Machine-learning estimates for real and hypothetical materials:

| Formula | Theory | Remark | Static relative permittivity |
|---|---|---|---|
| amorphous Y55Al45 oxide | ML-r2SCAN meta-GGA | a learned potential made the glass | 14.2 |
| Se$_{65}$S$_{19}$In$_{16}$ glass | ML-r2SCAN meta-GGA | a learned potential made the glass | 12.2 |
| Ga$_{45}$Te$_{25}$Se$_{20}$Sb$_{10}$ glass | ML-r2SCAN meta-GGA | a learned potential made the glass | 17.1 |
| Ta$_{2}$O$_{5}$/Al$_{2}$O$_{3}$-doped SiO$_{2}$ glass (7.4 mol% Ta$_{2}$O$_{5}$ and 6.2 mol% Al$_{2}$O$_{3}$) | ML-r2SCAN meta-GGA | a learned potential made the glass | 4.92 |
| SiO$_{2}$-La$_{2}$O$_{3}$-P$_{2}$O$_{5}$-Al$_{2}$O$_{3}$ glass (molar ratio 74.2:13.8:6.3:5.7) | ML-r2SCAN meta-GGA | a learned potential made the glass | 7.8 |
| Al$_{2}$O$_{3}$-Ta$_{2}$O$_{5}$-La$_{2}$O$_{3}$ glass (molar ratio 70:22:8) | ML-r2SCAN meta-GGA | a learned potential made the glass | 12.2 |
| amorphous Na50Si50 oxynitride with 62% N | ML-r2SCAN meta-GGA | a learned potential made the glass | 8.2 |
| ZnO-WO$_{3}$ glass (molar ratio 65:35) | ML-r2SCAN meta-GGA | a learned potential made the glass | 12.1 |
| ZnO-Ga$_{2}$O$_{3}$-SiO$_{2}$-P$_{2}$O$_{5}$ glass (molar ratio 65.5:14.3:15.5:4.8) | ML-r2SCAN meta-GGA | a learned potential made the glass | 10.0 |
| Zr$_{0.77}$Al$_{0.23}$O$_{1.32}$N$_{0.37}$ glass | ML-r2SCAN meta-GGA | a learned potential made the glass | 22.9 |
| amorphous Y56Hf44 oxide | ML-r2SCAN meta-GGA | a learned potential made the glass | 19.1 |
| Si$_{0.7}$Zr$_{0.19}$Sr$_{0.11}$O$_{1.72}$N$_{0.11}$ glass | ML-r2SCAN meta-GGA | a learned potential made the glass | 7.38 |
| Sn$_{0.9}$Mg$_{0.1}$O$_{1.76}$N$_{0.09}$ glass | ML-r2SCAN meta-GGA | a learned potential made the glass | 14.9 |
| B$_{2}$O$_{3}$-SiO$_{2}$ glass (molar ratio 46:54) | ML-r2SCAN meta-GGA | a learned potential made the glass | 3.64 |
| Si$_{0.69}$Ba$_{0.31}$O$_{0.46}$N$_{0.82}$ glass | ML-r2SCAN meta-GGA | a learned potential made the glass | 11.0 |
| amorphous Mg83Zr17 oxynitride with 14% N | ML-r2SCAN meta-GGA | a learned potential made the glass | 13.3 |
| Y$_{2}$O$_{3}$-Al$_{2}$O$_{3}$-HfO$_{2}$-TiO$_{2}$ glass (molar ratio 65.8:9.6:14:10.5) | ML-r2SCAN meta-GGA | a learned potential made the glass | 18.3 |
| TiO$_{2}$-La$_{2}$O$_{3}$-CaO-P$_{2}$O$_{5}$ glass (molar ratio 64.7:13.2:15.6:6.6) | ML-r2SCAN meta-GGA | a learned potential made the glass | 20.8 |
| amorphous Zr51Y35Hf14 oxynitride with 41% N | ML-r2SCAN meta-GGA | a learned potential made the glass | 24.8 |
| Se$_{88}$Ga$_{12}$ glass | ML-r2SCAN meta-GGA | a learned potential made the glass | 9.9 |
| HfO$_{2}$-ZrO$_{2}$-Ta$_{2}$O$_{5}$-Al$_{2}$O$_{3}$ glass (molar ratio 47.9:32.3:12:7.8) | ML-r2SCAN meta-GGA | a learned potential made the glass | 19.0 |
| Ga$_{2}$O$_{3}$-PbO-TeO$_{2}$ glass (molar ratio 32.5:49:18.5) | ML-r2SCAN meta-GGA | a learned potential made the glass | 15.7 |
| B$_{2}$O$_{3}$-CaO-SiO$_{2}$ glass (molar ratio 28.2:38.5:33.3) | ML-r2SCAN meta-GGA | a learned potential made the glass | 6.74 |
| SiO$_{2}$-Al$_{2}$O$_{3}$-P$_{2}$O$_{5}$ glass (molar ratio 79.5:11.4:9) | ML-r2SCAN meta-GGA | a learned potential made the glass | 4.18 |